Q: What does ML-r2SCAN meta-GGA give for the (0001) surface of Ti4GaZn3 (P63/mmc)?
A: The vacuum work function is 4.02 eV.

Q: What does ML-r2SCAN+rVV10 with HSE06 band edges give for cobalt disilicide (111) on a monoclinic HZO(001) [ferroelectric hafnia (100)] substrate (remark: this method failed a lab check)?
A: The electron barrier height is 1.28 eV.

Task: estimate the ML-r2SCAN with HSE06's shift result for amorphous Ir65Sr17Nb12Zr6 oxide (remark: a learned potential made the glass; this method failed a lab check).
Answer: estimated optical band gap E_g from the Tauc plot 3.68 eV

Q: What does ML-r2SCAN+rVV10 with HSE06 band edges give for P-6m2 TaN(10-11) on P-3m1 BaMg2As2(0001) (remark: this method failed a lab check)?
A: The electron barrier height is 0.09 eV.

Task: estimate the ML-r2SCAN meta-GGA result for non-crystalline Ir36Ti17Si47 (remark: a learned potential made the glass).
Answer: formation energy relative to the pure elements -0.59 eV atom⁻¹

Q: What does ML-r2SCAN meta-GGA give for NiO32Sn3Zr12 (I-42m)?
A: The effective mass of holes is 4.0 m0.

Task: estimate the ML-r2SCAN meta-GGA result for the (001) Bi4Ge2O12Si surface (Pnma).
Answer: ionization potential 5.75 eV

Q: What does ML-r2SCAN with hybrid band edges give for gallium nitride covered by amorphous Hf0.6Sm0.4O1.8 (remark: a learned potential made the glass; this method failed a lab check; 4f levels left out)?
A: The conduction band offset (Hf0.6Sm0.4O1.8 minus GaN) is 1.71 eV.

Task: estimate the ML-r2SCAN+U result for RaCu(AsO4)F (P212121).
Answer: shear modulus 32.9 GPa

Task: estimate the ML-r2SCAN meta-GGA result for non-crystalline 32.8Al2O3·18.9La2O3·36.1HfO2·12.3Ta2O5 (remark: a learned potential made the glass).
Answer: static relative permittivity 16.6

Q: What does ML-r2SCAN+rVV10 give for Y5Sb3S (P63/mcm)?
A: The estimated energy gap is 0.00 eV.

Task: estimate the ML-HSE06 hybrid DFT result for Ba5InO5Zn (P1).
Answer: estimated energy gap 0.29 eV

Task: estimate the ML-r2SCAN meta-GGA result for As8Co22P (Fd-3m).
Answer: electrical resistivity at 300 K 68 uOhm cm

Task: estimate the ML-r2SCAN meta-GGA result for manganese on top of amorphous hafnium oxide, with 7 interfacial O atoms per nm² (remark: a learned potential made the glass).
Answer: rigid work of separation 2.80 J m⁻²

Task: estimate the ML-r2SCAN meta-GGA result for Ga2MgZn (Pnma).
Answer: plasma frequency 5.21 eV

Task: estimate the ML-HSE06+SOC result for Si0.65625Ge0.21875Sn0.125/Si0.90625Sn0.09375 on Si0.5Ge0.5(001) (remark: this method failed a lab check).
Answer: conduction band lineup (Si0.90625Sn0.09375 measured from Si0.65625Ge0.21875Sn0.125) -0.15 eV

Q: What does ML-HSE06 hybrid DFT give for Cl11Mo3PuSSr (P-1)?
A: The clamped-ion dielectric permittivity ε(∞) is 3.73.

Task: estimate the ML model of a learned potential result for amorphous Mg58Al28As14 oxide.
Answer: density ρ 3.13 g/cm3

Q: What does ML-r2SCAN+rVV10 with HSE06 band edges give for Pt(001) on Al2SiO5(001) (andalusite structure)?
A: The electron barrier height is 4.29 eV.

Q: What does ML-r2SCAN meta-GGA give for Be2N2Zn (C2)?
A: The average electron effective mass is 0.38 m0.

Q: What does ML-r2SCAN meta-GGA give for the (001) Ga6La2Mg2SnZn5 surface (P4/nmm)?
A: The vacuum work function is 4.14 eV.

Task: estimate the ML-r2SCAN meta-GGA result for Ir3Ti2V (Pmmm).
Answer: estimated energy gap 0.00 eV

Task: estimate the ML-HSE06+SOC result for Si1−xSnx (x = 0.0625)/Si1−xGex (x = 0.53125), strained to AlAs (110) (remark: this method failed a lab check).
Answer: conduction band lineup (Si0.46875Ge0.53125 measured from Si0.9375Sn0.0625) 0.24 eV

Task: estimate the ML-r2SCAN+rVV10 with HSE06 band edges result for the zinc rhodium oxide (100)/Cu2HgSiTe4(001) interface.
Answer: valence band lineup (ZnRh2O4 measured from Cu2HgSiTe4) -0.89 eV